# Predictions of a model fitted to DFT for known or invented materials

Within ML-HSE06, monoclinic Co<sub>3</sub>(InO<sub>3</sub>)(AsO<sub>4</sub>) (No. 8) is found to have an electronic dielectric constant of 3.87.
cubic MgSc<sub>2</sub>Te<sub>4</sub> (No. 227) was studied in ML-HSE06, where its electronic dielectric constant equals 7.73.
Cd2InNbO6 (I-42d) was studied in ML-HSE06, where its electronic dielectric constant equals 4.60.
Within ML-r2SCAN, tetragonal Mg<sub>12</sub>Te<sub>9</sub>SeS<sub>2</sub> (No. 121) is found to have an ε<sub>elec</sub> from r2SCAN of 4.79.
monoclinic Li<sub>3</sub>Cd<sub>2</sub>Be<sub>2</sub>Al<sub>3</sub>S<sub>10</sub> (No. 4) was studied in ML-r2SCAN, where its ε<sub>elec</sub> from r2SCAN equals 4.46.
Within ML-HSE06, on the structure from r²SCAN, monoclinic Al<sub>6</sub>Zn<sub>15</sub>NiO<sub>40</sub> (No. 8) is found to have an electronic dielectric constant of 3.65.
trigonal AgZnYF<sub>6</sub> (No. 163) was studied in ML-r2SCAN, where its electronic dielectric constant equals 2.33.
Within ML-r2SCAN, triclinic Si<sub>5</sub>B<sub>24</sub> (No. 1) is found to have an ε<sub>elec</sub> from r2SCAN of 9.4.
monoclinic CaIn<sub>2</sub>SiAs<sub>4</sub> (No. 7) was studied in ML-r²SCANh, where its electronic dielectric constant equals 9.6.
La2ZnO4 (I4/mmm) was studied in ML-r²SCANh, where its electronic dielectric constant equals 4.48.
Within ML-r²SCAN+U and HSE06, rhombohedral Y<sub>3</sub>SbSe<sub>3</sub>O<sub>3</sub> (No. 146) is found to have an electronic dielectric constant of 7.28.
monoclinic Rb<sub>2</sub>NiNp<sub>3</sub>O<sub>12</sub> (No. 12) was studied in ML-PBEsol+U, where its electronic dielectric constant equals 4.78.
Within ML-HSE06, monoclinic RaWO<sub>4</sub> (No. 13) is found to have an electronic dielectric constant of 3.50.
Within ML-HSE06, cubic GdCoF<sub>6</sub> (No. 225) is found to have an electronic dielectric constant of 2.18.
monoclinic BaSnTe<sub>2</sub> (No. 14) was studied in ML-r²SCAN and r²SCAN+rVV10, where its electronic dielectric constant equals 9.1.
orthorhombic Li<sub>6</sub>TlV<sub>4</sub>Ir<sub>3</sub>S<sub>14</sub>O<sub>6</sub> (No. 29) was studied in ML-r2SCAN, where its ε<sub>elec</sub> from r2SCAN equals 7.48.
Within ML-HSE06, LaMgTiN3 (Pnma) is found to have an electronic dielectric constant of 6.97.
orthorhombic Sr<sub>2</sub>ZnAsP (No. 59) was studied in ML-r2SCAN, where its ε<sub>elec</sub> from r2SCAN equals 8.7.
hexagonal Sr<sub>2</sub>MgCrB<sub>3</sub>O<sub>9</sub> (No. 176) was studied in ML-r2SCAN, where its ε<sub>elec</sub> from r2SCAN equals 3.26.
monoclinic PH<sub>4</sub>Ni(HCO<sub>2</sub>)F<sub>2</sub> (No. 15) was studied in ML-r²SCAN+U+rVV10 and HSE06, where its electronic dielectric constant equals 2.43.
rhombohedral WTe<sub>2</sub> (No. 160) was studied in ML-HSE06+D3, where its electronic dielectric constant equals 14.0.
hexagonal NaAl<sub>2</sub>(OH)<sub>6</sub>Cl (No. 193) was studied in ML-HSE06, where its electronic dielectric constant equals 2.34.
rhombohedral K<sub>5</sub>AgSb<sub>2</sub> (No. 166) was studied in ML-r2SCAN, where its ε<sub>elec</sub> from r2SCAN equals 5.77.
Ba(AsF6)2 (P-1) was studied in ML-HSE06, where its electronic dielectric constant equals 2.05.
trigonal BF<sub>3</sub> (No. 164) was studied in ML-r2SCAN, where its ε<sub>elec</sub> from r2SCAN equals 1.86.
Within ML-HSE06, triclinic C<sub>12</sub>H<sub>17</sub>Cl<sub>2</sub>NO<sub>4</sub> (No. 2) is found to have an electronic dielectric constant of 2.62.
CdMgGe2P4 (I-4) was studied in ML-r²SCANh, where its electronic dielectric constant equals 9.0.
Ag2MoO4 (Fddd) was studied in ML-r2SCAN, where its electronic dielectric constant equals 4.48.
Within ML-HSE06, Na3NbO4 (Pmn21) is found to have an electronic dielectric constant of 2.49.
Within ML-r2SCAN, tetragonal LiCuGa<sub>2</sub>S<sub>4</sub> (No. 82) is found to have an ε<sub>elec</sub> from r2SCAN of 5.92.
Within ML-HSE06, orthorhombic AsPS<sub>5</sub> (No. 62) is found to have an electronic dielectric constant of 5.02.
Within ML-r2SCAN, monoclinic SrNbO<sub>2</sub>N (No. 9) is found to have an electronic dielectric constant of 6.55.